compound; space group; system; method; CBM effective mass [m_e]
KYb(CO3)2; Pmc21, no. 26; -; ML-r²SCAN; 23.3
Ca2Al2O5; Pnma; -; ML-r²SCAN; 0.51
NaUGeO5; C2/c, no. 15; -; ML-r2SCAN+U; 3.2
Na2P3; Fmmm; -; ML-r²SCAN; 0.53
BaMgBiF; P4/nmm, no. 129; -; ML-r2SCAN+rVV10; 0.35
BeBThN3; P63/m; -; ML-r²SCAN; 0.78
YBiS3; P21/m, no. 11; -; ML-r2SCAN+rVV10; 0.69
Tl2CuHgBr6; C2/m; -; ML-r2SCAN+rVV10; 6.5
Rb2Al2Sb3; Pbca, no. 61; -; ML-r2SCAN+rVV10; 0.65
Sr2MnWO6; P-4m2, no. 115; -; ML-r2SCAN+U; 1.54
SrPb2MnBr8; P2/m; -; ML-r2SCAN+U+rVV10; 0.88
Cs3Ga2Cu4AuO7; P3m1, no. 156; -; ML-r²SCAN; 0.88
Ge14H13ClO4; P-1, no. 2; -; ML-r2SCAN+rVV10; 1.29
Ge13H14SbO5; P-1, no. 2; -; ML-r2SCAN+rVV10; 1.29
Ba4Nb3O10(PO4); P1, no. 1; -; ML-r²SCAN; 2.23
LiAcSnS4; P21/m, no. 11; -; ML-r2SCAN+rVV10; 0.72
TlPbBiMn3In2O12; R3, no. 146; carriers: electrons; ML-HSE06 with spin-orbit coupling where it matters, over all directions; 0.79
Tl2Pb2Se3; C2/m, no. 12; -; ML-r2SCAN+rVV10; 0.234
NiPdF4; P-1, no. 2; -; ML-r2SCAN+U; 3.5
CaEuY2Sc2S8; P1, no. 1; -; ML-r2SCAN+rVV10; 0.81
Li4BaN2; I41/amd, no. 141; -; ML-r²SCAN; 0.35
ZnIn4P4S; R3m, no. 160; -; ML-r2SCAN+rVV10; 0.107
orthorhombic perovskite barium plutonate; -; -; ML-r²SCAN; 4.7
KNiIrCl6; P312, no. 149; -; ML-r2SCAN+U+rVV10; 16.9